Machine-learning estimates, not calculations

1. cubic Cu(100) on top of tetragonal BaCu2O2(001): ML-estimated r²SCAN+rVV10 (remark: this method failed a lab check: work of separation) work of separation 1.45 J/m²
2. P6/mmm YCo5(10-10) on Pm-3m Ni3Si(100): ML-estimated r²SCAN+rVV10 work of separation 4.2 J/m²